# A fitted model's guesses for known or invented materials

With ML-PBEsol, we obtain for TiTa₄Th₃(112) (Pmmm, #47) a work function of 3.79 eV.
With ML-r2SCAN+rVV10 with HSE06 band edges, we obtain for the cubic HfO₂ (111)/SrS₂ (001) heterojunction a valence band step from SrS₂ to HfO₂ of -2.20 eV.
Calculations on Sn₂(PO₄)Cl (Cmcm, #63) with ML-r2SCAN+rVV10 yield an average electron effective mass of 0.59 m₀.
Calculations on ZnCd₃Si₃SnAs₈ (P1̄, #2) with ML-HSE06, on the structure from r2SCANh yield a high-frequency dielectric constant (HSE06) of 11.0.
Calculations on Rb₂CuF₅(010) (Pnma, #62) (from the bulk band edges) with ML-HSE06 yield a valence band maximum below the vacuum level of 8.00 eV.
Calculations on Na₂USiO₆ (I4₁/acd, #142) with ML-r²SCAN (remark: without LO-TO splitting) yield a highest phonon wavenumber at q = 0 (without LO–TO splitting) of 1034 cm-1.
With ML-r²SCAN, we obtain for the (001) surface of CuAu8Sn2 (Immm) a surface formation energy of 0.69 J/m2.
Calculations on an isolated Ag impurity in Ru (P6₃/mmc, #194) with ML-r²SCAN yield a ΔH_sol (elemental solute reference) of 2.03 eV.
With ML-r²SCAN, we obtain for AlIrHf(100) (Pnma, #62) a work function of 3.47 eV.
With ML-r2SCAN+rVV10, we obtain for C₈K₄ClN₂OTl(100) (P2₁/c, #14) (from the bulk band edges) a valence band maximum below the vacuum level of 4.45 eV.
Calculations on BaSr6Ca14Au3 (P2/m) with ML-r²SCAN yield a modulus of rigidity of 8.0 GPa.
With ML-r2SCAN+rVV10, we obtain for non-crystalline indium potassium hafnium gallium oxide (K/(In+K+Hf+Ga) = 0.25, Hf/(In+K+Hf+Ga) = 0.23, Ga/(In+K+Hf+Ga) = 0.06) (remark: a learned potential made the glass) a formation energy E_f of -2.39 eV/atom.
With ML-r²SCAN, we obtain for La₂Y₃ (R3̄m, #166) a modulus of rigidity of 20.8 GPa.
Calculations on CuMgPdO₄ (Imma, #74) with ML-HSE06 yield an optical dielectric constant of 5.28.
Calculations on paired Ir-on-Zn and Zn-on-Ir antisites in Mg₃Zn₉Cu₃Ir₄Ru (P2₁/c, #14) (charge: 0) with ML-r²SCAN yield a formation energy of a close antisite pair of 0.09 eV.
With ML-r²SCAN, we obtain for Ag₃AsS₄ (C222₁, #20) an electronic dielectric permittivity εel (r2SCAN meta-GGA) of 7.45.
Calculations on the In₀.₃₇₅Ga₀.₆₂₅As₀.₄₃₇₅Sb₀.₅₆₂₅/In₀.₀₆₂₅Al₀.₉₃₇₅As₀.₅₆₂₅Sb₀.₄₃₇₅ interface, pseudomorphic on In₀.₁₈₇₅Al₀.₈₁₂₅As(001) with ML-HSE06 + spin-orbit coupling (remark: this method failed a lab check) yield a conduction band step from In₀.₃₇₅Ga₀.₆₂₅As₀.₄₃₇₅Sb₀.₅₆₂₅ to In₀.₀₆₂₅Al₀.₉₃₇₅As₀.₅₆₂₅Sb₀.₄₃₇₅ of 0.27 eV.
With ML-r2SCAN+rVV10, we obtain for YInTe₃(100) (P2₁/c, #14) a surface formation energy of 0.36 J/m2.
Calculations on CaY₂Te₄ (R3̄m, #166) with ML-HSE06 yield an estimated band-gap energy of 1.75 eV.
With ML-r2SCAN with HSE06 band edges, we obtain for Mg2Cu on 3C-SiC(001) (remark: this method failed a lab check) an n-type Schottky barrier of 0.44 eV.
With ML-r2SCAN with HSE06 band edges, we obtain for the LaCu₂/6H-SiC (0001) metal-semiconductor junction (remark: this method failed a lab check) an n-type Schottky barrier of 1.00 eV.
With ML-r2SCAN with HSE06 band edges, we obtain for the point defect V_S in KLaGeS₄ (P2₁, #4) (at the defect's most favorable μ limit) (remark: further charges may be stable) a defect formation energy E^f for a mid-gap Fermi level of 1.09 eV.
Calculations on the ZnWO₄ (110)/Al (111) (Fd3̄m) heterojunction with ML-r2SCAN+rVV10 with HSE06 band edges yield a valence band step from Al to ZnWO₄ of -3.36 eV.
With ML-r2SCAN+rVV10 with HSE06 band edges, we obtain for the InP (110)/PtO₂ (100) heterojunction a valence band step from PtO₂ to InP of 0.38 eV.